Estimates, from a fitted model

# ML-estimated cell parameter a [ångströms]
K<sub>4</sub>CdNi<sub>3</sub>F<sub>12</sub> (No. 166) = 4.788
MgZr<sub>5</sub>Sb<sub>3</sub> (No. 193) = 8.92
Rb<sub>6</sub>ZnS<sub>4</sub> (No. 186) = 10.03
Ca(LiS)2 (P-3m1) = 4.125
LuGa3Pb2O8 (Pn-3m) = 9.36
Zn<sub>4</sub>Pd<sub>13</sub>Ni<sub>6</sub> (No. 229) = 3.805
Zr<sub>3</sub>Sb<sub>4</sub>O<sub>4</sub> (No. 121) = 4.340
HoB<sub>10</sub>V<sub>2</sub> (No. 139) = 6.76
Fe1.03Te0.66Se0.34 (P4/nmm) = 3.863
HfAl<sub>1.86</sub>Fe<sub>0.14</sub> (No. 194) = 6.208
TiSO (No. 129) = 3.642
LaV4Zn (P6/mmm) = 7.33
Ce3PdAs5 (P63/mcm) = 8.25
ErPd2Ge2 (I4/mmm) = 4.197
GeRuO<sub>4</sub> (No. 88) = 5.676
Fe<sub>3</sub>Te (No. 223) = 5.225
Zn0.19Cr2.81O4 (I41/amd) = 6.45
NaHoTe3O8 (P3m1) = 8.70
AlGe<sub>2</sub>Ni (No. 194) = 3.916
CaZrB<sub>0.8</sub>Eu<sub>1.2</sub>O<sub>6</sub> (No. 148) = 7.73
RbScTe<sub>2</sub> (No. 166) = 4.282
Mg<sub>1.98</sub>Li<sub>0.02</sub>Ge<sub>0.92</sub>Sn<sub>0.08</sub> (No. 225) = 6.66
NbCr<sub>1.85</sub>B<sub>0.15</sub> (No. 194) = 6.58
In8Fe4Lu (I4/mmm) = 8.70